Calculated results with some random noise added

{"formula": "α-quartz SiO2", "case": "one Ga atom in place of a host Si atom with interstitial Li as its nearest neighbour", "xc": "approximate HSE06", "remark": "Ga_Si–Li_i(-2) can rearrange into a lower defect; the host may rearrange around Ga_Si–Li_i(-2); some electrons of Ga_Si–Li_i(-2) may be the host's own; Ga_Si–Li_i can rearrange into a lower defect", "transition level above valence band (0/-2) [eV]": 7.84}
{"formula": "monoclinic ZrO2", "sg": "P21/c", "case": "silicon replacing a zirconium atom beside germanium at a zirconium site", "xc": "approximate HSE06", "thermodynamic charge transition level (0/-2) from the valence band [eV]": 3.3}
{"formula": "α-Al2O3", "case": "Hf_Al-Hf_Al complex", "xc": "approximate HSE06", "energy of the +1/0 transition above the valence band top [eV]": 6.07}
{"formula": "diamond", "case": "C interstitial immediately neighbouring P at a site normally held by C", "xc": "approximate HSE06", "remark": "P_C–C_i(+1) is lower with its parts further apart; the host may rearrange around P_C–C_i(-1)", "transition level above valence band (+1/-1) [eV]": 2.31}
{"formula": "Hf0.5Zr0.5O2 in hafnia's polar orthorhombic form, with Hf and Zr in alternate (001) planes", "case": "yttrium substituting for hafnium beside lanthanum in place of one hafnium atom", "xc": "approximate HSE06", "position of the 0/-2 level above the VBM [eV]": 0.74}
{"formula": "bulk 2H-MoS2", "case": "vacancy left by a missing S atom and a vacancy left by a missing S atom on neighbouring sites", "xc": "approximate HSE06", "remark": "v_S–v_S(-3) has its parts in two layers", "thermodynamic charge transition level (-1/-3) from the valence band [eV]": 0.94}
{"formula": "diamond cubic Si", "sg": "Fd-3m", "case": "nearest-neighbor pair of a C_i interstitial and substitutional Ge on the Si sublattice", "xc": "approximate HSE06", "location of ε(+1/0) above the valence band edge [eV]": 0.54}
{"formula": "4H-SiC", "sg": "P63mc", "case": "nearest-neighbor pair of a V_C vacancy and substitutional Cl on the C sublattice", "xc": "approximate HSE06", "remark": "Cl_C–v_C(+4) may not be converged", "transition level above valence band (+4/+3) [eV]": 0.16}
{"formula": "β-Ga2O3", "case": "Li interstitial beside Zn substituting for Ga", "xc": "approximate HSE06", "position of the +2/+1 level above the VBM [eV]": 0.81}
{"formula": "wurtzite AlN", "case": "O at a N site next to a Si_Al substitution", "xc": "approximate HSE06", "remark": "at or just beyond a band edge in HSE06", "ε(-1/-2) − E_V [eV]": 5.84}
{"formula": "h-BN", "case": "nearest-neighbor pair of Si replacing a B atom and a C atom occupying a N site", "xc": "approximate HSE06", "remark": "C_N–Si_B(-2) may not be converged", "thermodynamic charge transition level (0/-2) from the valence band [eV]": 4.23}
{"formula": "Si2N2O", "sg": "Cmc21", "case": "O_N substitution next to a vacant N site", "xc": "approximate HSE06", "remark": "O_N–v_N(+4) can rearrange into a lower defect; O_N–v_N(+4) may not be converged; at or just beyond a band edge in HSE06", "ε(+4/+2) above the valence band maximum [eV]": 0.3}
{"formula": "monoclinic HfO2", "case": "complex of a single N interstitial and an interstitial N atom at nearest-neighbour separation", "xc": "approximate HSE06", "transition level above valence band (0/-1) [eV]": 3.58}